Predictions of a model fitted to DFT (not first-principles results).

ML-r2SCAN+U gives Na3Ni2F7 [C2] (T = 300 K) a cutoff frequency for 90% of the phonon heat transport of 233 cm⁻¹.
ML-r2SCAN+U predicts that LiCrF4 [P21/c] (at 300 K) has a cutoff frequency for 90% of the phonon heat transport of 263 cm⁻¹.
ML-DFT (r2SCAN) gives MgVO3F [P-1] (T = 300 K) a cutoff frequency for 90% of the phonon heat transport of 412 cm⁻¹.
ML-r2SCAN+rVV10 gives RuMo3S8 [P-6m2] (T = 300 K) a cutoff frequency for 90% of the phonon heat transport of 169 cm⁻¹.
ML-r2SCAN+rVV10 predicts that AlOBr [Pca21] (at 300 K) has a cutoff frequency for 90% of the phonon heat transport of 507 cm⁻¹.
ML-DFT (r2SCAN) gives ordered Hg0.25Zn0.75S [Pmn21] (T = 300 K) a cutoff frequency for 90% of the phonon heat transport of 103 cm⁻¹.
ML-r2SCAN+U gives CaMn3(As2O7)2 [P21/c] (at 300 K) a cutoff frequency for 90% of the phonon heat transport of 171 cm⁻¹.
ML-r2SCAN+U+rVV10 predicts that ZrO(PO4) [Ima2] (T = 300 K) has a cutoff frequency for 90% of the phonon heat transport of 248 cm⁻¹.
ML-DFT (r2SCAN) predicts that lanthanum sesquioxide [Pnma] (T = 300 K) has a cutoff frequency for 90% of the phonon heat transport of 237 cm⁻¹.
ML-DFT (r2SCAN) gives CaMgGeO4 [P-6m2] (T = 300 K) a cutoff frequency for 90% of the phonon heat transport of 218 cm⁻¹.
ML-DFT (r2SCAN) predicts that CaCu8Pb3O8 [P4/mmm] (T = 300 K) has a cutoff frequency for 90% of the phonon heat transport of 229 cm⁻¹.
ML-r2SCAN+rVV10 predicts that europous iodide [R-3m] (T = 300 K) has a cutoff frequency for 90% of the phonon heat transport of 61.1 cm⁻¹.
ML-DFT (r2SCAN) gives BaLaGaO4 [P212121] (at 300 K) a cutoff frequency for 90% of the phonon heat transport of 144 cm⁻¹.
ML-DFT (r2SCAN) predicts that BaNb2AsPO11 [P-1] (at 300 K) has a cutoff frequency for 90% of the phonon heat transport of 329 cm⁻¹.
ML-r2SCAN+U gives SrFeRuS6 [P312] (at 300 K) a cutoff frequency for 90% of the phonon heat transport of 149 cm⁻¹.
ML-r2SCAN+U gives La4Co3ZrO12 [P-1] (at 300 K) a cutoff frequency for 90% of the phonon heat transport of 216 cm⁻¹.